Machine-learning estimates, not calculations

Formula; Symmetry; System; Method; Remark; Result
rhombohedral LAO; -; substitutional Ca on the La site next to substitutional N on the O site; surrogate HSE06 hybrid DFT; shallow levels aren't counted; transition level ε(3+/2+) measured from the VBM 0.7 eV
monoclinic zirconium dioxide; -; substitutional Al on the Zr site next to a N interstitial; estimated HSE06 hybrid DFT; -; complex binding energy for (Al_Zr-N_i)^{×} from Al_Zr′ + N_i^{•} (energy released on pairing) 1.29 eV
HfZrO4; Pc; Ta on Zr's site next to interstitial O, an ordered alloy; ML-predicted HSE06 hybrid DFT; -; complex binding energy for (Ta_Zr-O_i)′′′′′ from Ta_Zr′′′ + O_i′′ (energy released on pairing) -0.18 eV
quartz (silicon dioxide); P3_221; substitutional P on the Si site next to a Cu interstitial; ML-HSE06 hybrid DFT; shallow levels aren't counted; transition level ε(2+/0) measured down from the CBM 3.93 eV
polar orthorhombic hafnia; -; C diffusing interstitially, doubly positive; ML-predicted HSE06 hybrid DFT; -; migration barrier 1.19 eV
rutile titania; P4_2/mnm; substitutional S on the O site next to a F interstitial; ML-estimated HSE06 hybrid DFT; shallow levels aren't counted; transition level ε(+/-) measured from the VBM 1.79 eV
wurtzite aluminum nitride; P6_3mc; substitutional W on the Al site next to a H interstitial; ML-predicted HSE06 hybrid DFT; -; complex binding energy for (W_Al-H_i)^{×} from W_Al^{•} + H_i′ (energy released on pairing) 1.45 eV
hexagonal lanthana; -; vacancy-assisted diffusion of substitutional Cd on La sites, net charge -4; ML-estimated r2SCAN meta-GGA; -; migration barrier 1.46 eV
3C-silicon carbide; F-43m; substitutional Be on the Si site next to a K interstitial; estimated HSE06 hybrid DFT; shallow levels aren't counted; transition level ε(0/-) measured down from the CBM 1.55 eV
rock-salt tantalum monocarbide; -; vacancy-assisted diffusion of substitutional Sc on Ta sites; estimated r2SCAN meta-GGA; -; migration barrier 4.83 eV
HfSiO4; I41/amd; Ga on Hf's site next to a vacancy of Si; ML-estimated HSE06 hybrid DFT; shallow levels aren't counted; transition level ε(2-/5-) measured down from the CBM 3.78 eV
diamond cubic Si; Fd-3m; Ga on Si's site next to Se on Si's site; surrogate HSE06 hybrid DFT; -; complex binding energy for Fermi level at the conduction band minimum (energy released on pairing) 0.75 eV